Estimates only: a machine-learned model predicted what each named method would give, and no value below is a calculation or measurement. Some random noise has been added.

Entry for Au at an interstitial site in the first coordination shell of one Pd atom in an interstitial position in wurtzite ZnO: surrogate HSE06 neutral-pair binding energy = about 1.67 eV.
With exchange and correlation described by surrogate HSE06, the neutral complex binding energy for one Mo atom in place of a host Al atom in the first coordination shell of the H_N substitutional defect in AlN (P63mc) is 0.37 eV.
Our surrogate HSE06 estimate of the association energy (energy released on pairing, with all species neutral) for the first-neighbour pair formed by the C interstitial and a single C interstitial in ZrO2 (P21/c) is 1.5 eV.
For a single S atom replacing O directly beside a single Ba atom replacing Hf in polar orthorhombic HfO2, the defect binding energy (pair and separate parts all uncharged, positive means bound) at the surrogate HSE06 level of theory is 0.4 eV.
Going by surrogate HSE06, the binding energy (drop in energy from two distant neutral defects to one neutral pair) for the product of one Ti atom in an interstitial position falling into the V_O defect in Si2N2O (Cmc21) should be 2.4 eV.
We report the surrogate HSE06 binding energy (cost of moving the two defects far apart, all species neutral) for a vacant In site and S at an interstitial site on neighbouring sites in InGaZnO4 as 6.0 eV.
We consider the Au-on-Sn substitution and an interstitial Al atom in adjacent positions in the SnO2 (P42/mnm) lattice (remark: all defects neutral), for which the surrogate HSE06 defect-defect binding energy is 3.30 eV.
Question: For H on the N sublattice and the Si-on-N substitution on neighbouring sites in BN (P63/mmc), what is the binding energy (neutral pair relative to its separate neutral parts, positive if bound) in surrogate HSE06? Answer: about 3.42 eV.
Within the surrogate HSE06 approximation, the binding energy (energy released when two neutral defects form a neutral pair) for the 1NN complex of the Se-on-O substitution with one Cu atom in an interstitial position in HfZrO4 (Pc) takes the value about 0.3 eV.
With exchange and correlation described by surrogate HSE06, the neutral binding energy (referenced to the two isolated neutral defects, positive if pairing is favoured) for the 1NN complex of Bi at a site normally held by Si with a single S interstitial in 4H-SiC is about 1.9 eV.
Surrogate HSE06 puts the defect-pair binding energy for a single P atom replacing O next to the Sb_O substitutional defect in Al2O3 (C2/m) (remark: all defects neutral) at about 0.5 eV.
With exchange and correlation described by surrogate HSE06, the neutral complex binding energy for the nearest-neighbour pair of Cl occupying one As site and an empty As lattice site in zinc-blende BAs is 1.14 eV.
We report the surrogate HSE06 pair dissociation energy (energy needed to split the neutral pair into isolated neutral defects) for the nearest-neighbour configuration of substitutional Br on the O site and N on the O sublattice in SnO2 (P42/mnm) as 2.18 eV.
The defect-defect binding energy that surrogate HSE06 assigns to the 1NN complex of C at a site normally held by O with a vacancy left by a missing O atom in Y2O3 (Ia-3) (remark: all defects neutral) is 3.9 eV.
